Machine-learning estimates, not calculations

With surrogate r²SCAN, we obtain for Si_i migration in ordered crystalline InGaZnO4 (P2/m, monoclinic) (doubly positive) a migration barrier of 1.25 eV. With ML-estimated r²SCAN, we obtain for Ni_i migration in diamond-cubic Ge (Fd-3m, cubic) (singly positive) a migration barrier of 0.13 eV. Calculations on In-vacancy-assisted migration of In-site Al in zinc blende InP (F-43m, cubic) (triply negative) with surrogate r²SCAN yield a migration barrier of 2.3 eV. With ML-predicted r²SCAN, we obtain for Sb_i migration in rhombohedral LiTaO3 (R3c, rhombohedral) (triply positive) a migration barrier of 2.06 eV. With ML-estimated r²SCAN, we obtain for Bi migration by the vacancy mechanism in TiC (Fm-3m) (rock-salt, on Ti's site, paired with a vacancy of Ti) a migration barrier of 5.44 eV. With ML-predicted r²SCAN, we obtain for Hf_i migration in 4H-SiC (P6_3mc, hexagonal) (singly positive) a migration barrier of 2.26 eV. With surrogate r²SCAN, we obtain for C migration by the vacancy mechanism in SnO (P4/nmm) (tetragonal, on O's site, paired with a vacancy of O, charge -2) a migration barrier of 2.11 eV. Calculations on Co_i migration in ordered zinc blende Si0.5Ge0.5 (F-43m, cubic) (singly negative) with ML-r²SCAN yield a migration barrier of 0.55 eV. Calculations on Be_i migration in garnet Y3Al5O12 (Ia-3d, cubic) (doubly positive) with ML-estimated r²SCAN yield a migration barrier of 0.9 eV. With ML-predicted r²SCAN, we obtain for Co_i migration in hexagonal BN (P6_3/mmc, hexagonal) (net charge 0) a migration barrier of 0.14 eV. With ML-estimated HSE06, we obtain for O-vacancy-assisted migration of O-site Br in hexagonal La2O3 (P-3m1, trigonal) (triply positive) a migration barrier of 1.68 eV. With surrogate r²SCAN, we obtain for Sc-vacancy-assisted migration of Sc-site B in bixbyite Sc2O3 (Ia-3, cubic) (triply negative) a migration barrier of 2.21 eV. Calculations on K_i migration in tetragonal ZrO2 (P4_2/nmc, tetragonal) (singly positive) with estimated r²SCAN yield a migration barrier of 1.61 eV. With ML-estimated HSE06, we obtain for Si migration by the interstitial mechanism in ZnTe (F-43m) (zinc-blende, charge +2) a migration barrier of 0.79 eV. Calculations on interstitial vanadium diffusion in α-quartz GeO2 (P3_121, trigonal) (net charge +5) with estimated r²SCAN yield a migration barrier of 1.22 eV. Calculations on Br migration by the interstitial mechanism in YOF (R-3m) (rhombohedral, charge -1) with estimated r²SCAN yield a migration barrier of 1.24 eV. Calculations on Br_i migration in cuprite Cu2O (Pn-3m, cubic) (singly negative) with ML-predicted HSE06 yield a migration barrier of 0.24 eV. With ML-r²SCAN, we obtain for Br_i migration in zinc blende GaSb (F-43m, cubic) (singly negative) a migration barrier of 0.98 eV. With ML-predicted HSE06, we obtain for Hf-vacancy-assisted migration of Hf-site Fe in polar orthorhombic HfO2 (Pca2_1, orthorhombic) (net charge -4) a migration barrier of 2.53 eV. Calculations on Cr_i migration in β-Si3N4 (P6_3/m, hexagonal) (net charge 0) with surrogate HSE06 yield a migration barrier of 0.35 eV. With surrogate r²SCAN, we obtain for Al_i migration in ordered ferroelectric Hf0.5Zr0.5O2 (Pc, monoclinic) (singly negative) a migration barrier of 1.5 eV. With ML-r²SCAN, we obtain for N_i migration in corundum Al2O3 (R-3c, rhombohedral) (singly positive) a migration barrier of 2.65 eV. Calculations on N-vacancy-assisted migration of N-site Ga in wurtzite AlN (P6_3mc, hexagonal) (singly negative) with ML-estimated r²SCAN yield a migration barrier of 4.67 eV. With surrogate HSE06, we obtain for Zn-vacancy-assisted migration of Zn-site Ge in zinc blende ZnS (F-43m, cubic) (net charge 0) a migration barrier of 1.93 eV.